Machine-learning estimates, not calculations

* BiTaO4(100) covered by YCu5(10-10): ML-r2SCAN+rVV10 (remark: this method failed a lab check: work of separation) work of separation 2.69 J/m²
* Fm-3m Co2FeAl(110) on Fm-3m ScAs(100): ML-r2SCAN+rVV10 work of separation 2.17 J/m²
* In2Ge2O7(110) covered by ZnGeO3(0001): ML-r2SCAN+rVV10 work of separation 0.73 J/m²
* Te2O5(001) covered by Ti2AlN(0001): ML-r2SCAN+rVV10 (remark: this method failed a lab check: work of separation) work of separation 3.98 J/m²
* NiB(111) covered by LaCd(110): ML-r2SCAN+rVV10 work of separation 2.67 J/m²
* ZnSiO3(110) covered by Ir(111): ML-r2SCAN+rVV10 (remark: this method failed a lab check: work of separation) work of separation 1.42 J/m²
* PtIn2(111) covered by MnPt(001): ML-r2SCAN+rVV10 work of separation 2.52 J/m²
* R-3m LiPb(01-12) on I-42d SiO2(100): ML-r2SCAN+rVV10 (remark: this method failed a lab check: work of separation) work of separation 1.83 J/m²
* PbI2(0001) [4H polytype] covered by Mg2NF(101): ML-r2SCAN+rVV10 work of separation 0.32 J/m²
* orthorhombic BaTiO3(010) covered by TiIr3(110): ML-r2SCAN+rVV10 (remark: this method failed a lab check: work of separation) work of separation 2.27 J/m²
* Sr(111) on N-ended TaN(10−12) (tungsten carbide structure): ML-r2SCAN+rVV10 (remark: this method has passed no lab check, and failed one on pairs that react) work of separation 2.14 J/m²
* Mo(110) deposited on ruthenium diboride-type OsB2(110): ML-r2SCAN+rVV10 (remark: this method has passed no lab check, and failed one on pairs that react) work of separation 5.02 J/m²
* P6/mmm LaZn5(0001) on Fm-3m Rb2O(110): ML-r2SCAN+rVV10 (remark: this method failed a lab check: work of separation) work of separation 1.21 J/m²
* La(001) deposited on scheelite-type HfGeO4(112): ML-r2SCAN+rVV10 (remark: this method failed a lab check: a work of adhesion's change between two substrates) work of separation 2.82 J/m²
* TaN(10-10) (P-6m2) covered by NiSi(111): ML-r2SCAN+rVV10 work of separation 2.28 J/m²
* RbHoS2(10-14) covered by Bi(0001): ML-r2SCAN+rVV10 (remark: this method failed a lab check: work of separation) work of separation 0.33 J/m²
* PtSn2(111) covered by NdZn(111): ML-r2SCAN+rVV10 work of separation 2.12 J/m²
* Nb4O5(201) covered by SiTe2(0001): ML-r2SCAN+rVV10 work of separation 1.5 J/m²
* monoclinic BiVO4(010) covered by ScB12(100): ML-r2SCAN+rVV10 (remark: this method failed a lab check: work of separation) work of separation 1.92 J/m²
* SrZn2As2(0001) covered by Nb2O5(100): ML-r2SCAN+rVV10 work of separation 0.65 J/m²
* Mg(0001) covered by NbGa3(001): ML-r2SCAN+rVV10 work of separation 2.23 J/m²
* Ca(001) deposited on ruthenium diboride-type OsB2(210): ML-r2SCAN+rVV10 (remark: this method has passed no lab check, and failed one on pairs that react) work of separation 2.44 J/m²
* P63/mmc Ta2GaC(0001) on P63/mmc MnSb(10-10): ML-r2SCAN+rVV10 work of separation 3.02 J/m²
* I4/mcm Cr5B3(101) on I4/mcm CuAl2(110): ML-r2SCAN+rVV10 work of separation 3.96 J/m²
* KSmS2(0001) covered by WSi2(101): ML-r2SCAN+rVV10 (remark: this method failed a lab check: work of separation) work of separation 0.3 J/m²
* Sr4P2O(101) covered by AlPO4(0001): ML-r2SCAN+rVV10 work of separation 2.22 J/m²
* YSi(010) covered by Tl(0001): ML-r2SCAN+rVV10 work of separation 1.35 J/m²
* Mo5Si3(110) covered by CoGa(110): ML-r2SCAN+rVV10 work of separation 3.66 J/m²
* P63/mmc Ti2GaC(0001) on Pm-3m Sc3InN(111): ML-r2SCAN+rVV10 work of separation 4.25 J/m²
* SrTiO3(110) covered by ScAl3(110): ML-r2SCAN+rVV10 (remark: this method failed a lab check: work of separation) work of separation 1.93 J/m²
* Ru(0001) deposited on In2O3(11−20) (corundum type): ML-r2SCAN+rVV10 (remark: this method failed a lab check: a work of adhesion's change between two substrates) work of separation 2.14 J/m²
* ZnCN2(110) covered by LaVO4(001): ML-r2SCAN+rVV10 work of separation 0.7 J/m²